Calculated results with some random noise added

ordered Hf0.5Zr0.5O2 in Pc, nearest-neighbor Ga_Hf–Ta_Hf pair, alloy in an ordered configuration | approximate DFT-HSE06 | (+/0) defect level above the top of the valence band 0.88 eV
monoclinic gallium oxide, nearest-neighbor Zr_Ga–O_i pair | approximate DFT-HSE06 | (2+/+) defect level above the top of the valence band 0.65 eV
monoclinic HfO2 in P21/c, Mg on Hf's site next to W on Hf's site | approximate DFT-HSE06 | (-/2-) defect level above the top of the valence band 4.11 eV
α-quartz silica, nearest-neighbor Mg_Si–K_i pair | approximate DFT-HSE06 (remark: the host may rearrange around Mg_Si–K_i(+1); Mg_Si–K_i(+1) may not be converged) | (+/0) defect level above the top of the valence band 2 eV
wurtzite aluminum nitride, nearest-neighbor B_Al–Li_Al pair | approximate DFT-HSE06 | (-/2-) defect level above the top of the valence band 2.13 eV
alpha-alumina in R-3c, nearest-neighbor Zn_Al–Zn_Al pair | approximate DFT-HSE06 | (-/2-) defect level above the top of the valence band 1.98 eV